ML estimates for possibly hypothetical materials (not simulated directly)

Cs₂FrAgF₆ (Fm-3m, no. 225) by ML-r²SCAN shifted to the HSE06 gap => predicted onset above band gap 0.042 eV
C24H42As2Hg2Pb (P-1) by ML-r²SCAN+rVV10 shifted to the HSE06 gap => predicted onset above band gap 0.120 eV
Cs2KLi2ReO6 (C2/m) by ML-r²SCAN shifted to the HSE06 gap => predicted onset above band gap 0.241 eV
ZrSnF6 (P2/c) by ML-r²SCAN shifted to the HSE06 gap => predicted onset above band gap 0.152 eV
Mn₂RhV₃(PO₄)₆ (P1, no. 1) by ML-r²SCAN+U shifted to the HSE06 gap => predicted onset above band gap 0.009 eV
K₂GeO₃ (Pnma, no. 62) by ML-r²SCAN shifted to the HSE06 gap => predicted onset above band gap 0.267 eV
LiGd₄AuO₈ (Cmmm, no. 65) by ML-r²SCAN shifted to the HSE06 gap => predicted onset above band gap 0.635 eV
Lu₁₁Dy₅O₂₄ (P1, no. 1) by ML-r²SCAN shifted to the HSE06 gap (remark: 4f levels left out) => predicted onset above band gap 0.080 eV
P₇H₁₄Cl₂N₆OS₂ (P-1, no. 2) by ML-r²SCAN+rVV10 shifted to the HSE06 gap => predicted onset above band gap 0.102 eV
Li₂PbMnF₆ (R3, no. 146) by ML-r²SCAN+U shifted to the HSE06 gap => predicted onset above band gap 0.290 eV
RaSeO₄ (R-3, no. 148) by ML-r²SCAN shifted to the HSE06 gap => predicted onset above band gap 0.690 eV
Ba3LaInS6 (R-3c) by ML-r²SCAN+rVV10 shifted to the HSE06 gap => predicted onset above band gap 0.173 eV